Values estimated by a neural network for materials that may not exist (not calculations)

Calculations on the O-terminated diamond(110)/Er5Si3 interface with ML-r²SCAN with HSE06 band edges (remark: this method failed a lab check; 4f levels left out) yield an n-SBH of 3.09 eV.